Mn5GaBi (space group P4/mmm) by ML-r²SCAN → longitudinal sound velocity vL 3.84 km/s
UMnN2 (space group Pnma) by ML-r²SCAN → longitudinal sound velocity vL 5.42 km/s
lanthanum chromate(V) (space group I4_1/a) by ML-r2SCAN+U → longitudinal sound velocity vL 6.01 km/s
SrPrBe2Pd4 (space group P4/mmm) by ML-r²SCAN → longitudinal sound velocity vL 4.00 km/s
Mn3Pt2Al2 (space group C2/m) by ML-r²SCAN → longitudinal sound velocity vL 4.72 km/s
P7S (space group P-3m1) by ML-r2SCAN+rVV10 → longitudinal sound velocity vL 5.10 km/s
Zn4Pd2In5 (space group P2/m) by ML-r²SCAN → longitudinal sound velocity vL 3.68 km/s
Sm4Si2O7S3 (space group I4_1/amd) by ML-r²SCAN → longitudinal sound velocity vL 5.80 km/s
La2AuPdSi4 (space group Amm2) by ML-r²SCAN → longitudinal sound velocity vL 5.07 km/s
ScTi2Ge2 (space group R-3m) by ML-r²SCAN → longitudinal sound velocity vL 5.99 km/s
Gd4Sn2O (space group I4/mmm) by ML-r²SCAN → longitudinal sound velocity vL 3.91 km/s
Mg2Co4GaFe (space group P4/mmm) by ML-r²SCAN → longitudinal sound velocity vL 5.73 km/s
Mn2AuAg (space group Fm-3m) by ML-r²SCAN → longitudinal sound velocity vL 3.88 km/s
Dy2Ga2Ni3Sn2Pt3 (space group P6/mmm) by ML-r²SCAN → longitudinal sound velocity vL 4.23 km/s
Cu3Al5 (space group Fmmm) by ML-r²SCAN → longitudinal sound velocity vL 6.04 km/s
MgCu4GeAu (space group Cmc21) by ML-r²SCAN → longitudinal sound velocity vL 4.32 km/s
Ca15Ga6Fe5Ge9 (space group Imm2) by ML-r²SCAN → longitudinal sound velocity vL 4.92 km/s
CsGdMo2O8 (space group P2/c) by ML-r²SCAN → longitudinal sound velocity vL 3.42 km/s
Ga2SnOCl6 (space group P2_1/c) by ML-r2SCAN+rVV10 → longitudinal sound velocity vL 2.77 km/s
Y2RuRhGe2 (space group Pmc2_1) by ML-r²SCAN → longitudinal sound velocity vL 5.12 km/s
Sc7Ga5 (space group Fd-3m) by ML-r²SCAN → longitudinal sound velocity vL 5.66 km/s
VAl (space group P6_3/mmc) by ML-r²SCAN → longitudinal sound velocity vL 7.07 km/s
Zn2SiTa2O8 (space group C2/c) by ML-r2SCAN+U → longitudinal sound velocity vL 5.45 km/s
Er2Ir2In (space group P4/mbm) by ML-r²SCAN → longitudinal sound velocity vL 3.70 km/s